K6Sc2Se5O13 (R-3)
functional: ML-DFT (r2SCAN)
ab-plane hole mass: 6.9 m_e

MgBeZnHgSe$_{4}$ (Pmn2$_{1}$)
functional: ML-r2SCAN + spin-orbit coupling
VB spin splitting: 0.00 meV